Estimates, from a fitted model

Columns: ML-estimated static dielectric constant; ML-estimated heat of formation [eV/atom]; ML-estimated volume per atom [Å³]
NdClSe, 15.5, -2.39, 25
Li2MnZnO4, 12.9, -2.05, 9.1
Ag₂TeS₄, 13.2, -0.07, 23
Rb0.9Cs0.1Cl, 5.0, -2.24, 36
YbTi₀.₉₅Zr₀.₀₅TaO₆, 27.4, -3.45, 11.8
K4MnBr6, 6.1, -1.83, 33
YbYO3, 18.8, -3.87, 13.9
VNdSr₂O₆ [I4/m, #87], 21.4, -3.22, 14.6
Te₃C₂N₄O₄, 10.4, -0.11, 17.1
PrSr₄B₃O₁₀, 11.1, -3.22, 14.0
Y₃.₆Ce₀.₄TiSe₄O₄, 26.9, -2.90, 19.1
Nb₂NdKTe₇ [Pmc2₁, #26], 23.5, -0.85, 30
Sr2GeTe2S2, 11.9, -1.39, 29
CuGeTeO₆, 10.7, -1.33, 11.0
Mg₀.₈₅Fe₀.₁₅O, 10.5, -2.83, 9.6
Sn₀.₅Ti₀.₅Te₂, 32.4, -0.51, 29
Zn₂Bi₂TeRu₂O₁₂, 24.4, -1.35, 12.6
Fe₀.₈₉Co₀.₁₁Sb₂O₄ [P4₂/mbc, #135], 11.7, -1.47, 15.5
K5NaCe2Se6O24, 7.1, -1.74, 16.2
NiMgO₂ [Fm-3m, #225], 9.9, -2.17, 9.2